Surrogate-model predictions

[ML-predicted r2SCAN+rVV10] Fm-3m ThSe(100)/Fm-3m Yb(100) stack: work of separation = 1 J/m²
[ML-predicted r2SCAN+rVV10] P4₂/mnm Ti₂N(110)/R-3 CaPtF₆(01-12) stack (remark: this method failed a lab check: work of separation): work of separation = 5.8 J/m²
[ML-predicted r2SCAN+rVV10] Bi(0001) coating on Ta₂Si(112) (remark: this method has passed no lab check, and failed one on pairs that react): work of separation = 1.3 J/m²
[ML-predicted r2SCAN+rVV10] Pbcn Mo₂C(010)/P6₃/mmc Ti₃AlC₂(0001) stack: work of separation = 4.7 J/m²
[ML-predicted r2SCAN+rVV10] P6/mmm VB₂(10-12)/Pm-3m TmTl(100) stack: work of separation = 3.6 J/m²
[ML-predicted r2SCAN+rVV10] P6₃/mmc Re(10-10)/Fm-3m PrH₂(110) stack: work of separation = 2.7 J/m²
[ML-predicted r2SCAN+rVV10] P4/mmm MnPt(001)/Fm-3m Th(100) stack: work of separation = 3.5 J/m²
[ML-predicted r2SCAN+rVV10] Pm-3n Nb₃Sn(100)/Fm-3m PbTe(100) stack (remark: this method failed a lab check: work of separation): work of separation = 1.7 J/m²
[ML-predicted r2SCAN+rVV10] P2₁/c MoO₂(10-1)/P4/mbm Hf₃Ge₂(110) stack: work of separation = 3.9 J/m²
[ML-predicted r2SCAN+rVV10] Fm-3m Cu(100)/I4/mcm Ba₃SiO₅(112) stack (remark: this method failed a lab check: work of separation): work of separation = 0.5 J/m²
[ML-predicted r2SCAN+rVV10] P6₃/mmc Co(10-10)/I4/mcm CuAl₂(110) stack: work of separation = 3.9 J/m²
[ML-predicted r2SCAN+rVV10] F-43m HoNiSb(110)/Fd-3m Ca₂Nb₂O₇(110) stack: work of separation = 1 J/m²
[ML-predicted r2SCAN+rVV10] Cmcm NbB(010)/Pnna BiTaO₄(010) stack (remark: this method failed a lab check: work of separation): work of separation = 1.9 J/m²
[ML-predicted r2SCAN+rVV10] P6₃/mmc Co(10-10)/F-43m BP(111)B stack (remark: this method failed a lab check: work of separation): work of separation = 2.6 J/m²
[ML-predicted r2SCAN+rVV10] Fm-3m TaC(100)/I4₁md NbP(101) stack: work of separation = 2.2 J/m²
[ML-predicted r2SCAN+rVV10] Pm-3m TiRe(100)/Im-3m V(100) stack: work of separation = 8.9 J/m²
[ML-predicted r2SCAN+rVV10] Fm-3m ZrC(100) on I4/mcm W5Si3(100): work of separation = 3.3 J/m²
[ML-predicted r2SCAN+rVV10] Pca2₁ CoAsS(010)/Fm-3m K₂Se(110) stack: work of separation = 0.4 J/m²
[ML-predicted r2SCAN+rVV10] Pt(001) on B-ended ScB2(11−21) (aluminium diboride structure) (remark: this method has passed no lab check, and failed one on pairs that react): work of separation = 5.1 J/m²
[ML-predicted r2SCAN+rVV10] Fm-3m CeO2(111) on P63/mmc SrAgP(0001): work of separation = 1 J/m²
[ML-predicted r2SCAN+rVV10] P3m1 CuScS2(11-20) on F-43m TbNiSb(110): work of separation = 1.5 J/m²
[ML-predicted r2SCAN+rVV10] R-3m NaTmS₂(10-14)/R3m MoS₂(0001) stack: work of separation = 0.3 J/m²
[ML-predicted r2SCAN+rVV10] Mg(0001) coating on rutile-type TiO₂(110) (remark: this method failed a lab check: a work of adhesion's change between two substrates): work of separation = 1.8 J/m²
[ML-predicted r2SCAN+rVV10] P63/mmc Ti3AlC2(0001) on P-3m1 SrMg2N2(0001) (remark: this method failed a lab check: work of separation): work of separation = 1.3 J/m²